Estimates from a network trained on simulations for possibly hypothetical materials (not first-principles results)

V<sub>2</sub>Au (space group Immm, orthorhombic) was studied in ML-r²SCAN, where its interband ε2 (0.75 eV) equals 44.7.
Mg<sub>3</sub>ScAl<sub>4</sub>Ni<sub>4</sub>Ru<sub>12</sub> (space group Cmm2, orthorhombic) was studied in ML-r²SCAN, where its interband ε2 (0.75 eV) equals 61.
Zn<sub>3</sub>Ir<sub>30</sub>Ru<sub>5</sub>Rh<sub>2</sub> (space group I4/mmm, tetragonal) was studied in ML-r²SCAN, where its interband ε2 (0.75 eV) equals 130.
Within ML-r²SCAN, CoCu<sub>2</sub>RhAu<sub>12</sub> (space group P-6m2, hexagonal) is found to have an interband ε2 (0.75 eV) of 63.
Within ML-r²SCAN, Ca<sub>2</sub>Au<sub>4</sub>Al<sub>5</sub> (space group Fmmm, orthorhombic) is found to have an interband ε2 (0.75 eV) of 47.2.
RhGa<sub>2</sub>N (space group P4/mmm, tetragonal) was studied in ML-r²SCAN, where its interband ε2 (0.75 eV) equals 16.5.
Hf<sub>4</sub>InC<sub>2</sub>Al (space group P-6m2, hexagonal) was studied in ML-r²SCAN, where its interband ε2 (0.75 eV) equals 23.1.
Within ML-r2SCAN+rVV10, TiTe2 (space group P-3m1) is found to have an interband ε2 (0.75 eV) of 22.1.
Within ML-r²SCAN, Y<sub>3</sub>Mg<sub>4</sub>Au (space group P4/mmm, tetragonal) is found to have an interband ε2 (0.75 eV) of 45.5.
Ir<sub>2</sub>SiP (space group P4mm, tetragonal) was studied in ML-r²SCAN, where its interband ε2 (0.75 eV) equals 4.50.
Within ML-r²SCAN, YNi<sub>10</sub>Si<sub>2</sub> (space group P4/nmm, tetragonal) is found to have an interband ε2 (0.75 eV) of 62.
LaCaAuGa<sub>2</sub> (space group P4/nmm, tetragonal) was studied in ML-r²SCAN, where its interband ε2 (0.75 eV) equals 39.7.